Surrogate-model predictions

| Formula | Space group | Case | Theory | Result |
|---|---|---|---|---|
| 3C-SiC | F-43m | one Ga atom in place of a host Si atom adjacent to a single C atom replacing Si | ML-HSE06 | binding energy for all-neutral constituents 0.25 eV |
| ferroelectric orthorhombic HfO2 | - | vacancy of Hf next to interstitial Fe | ML-HSE06 | binding energy of the +2 complex 3.78 eV |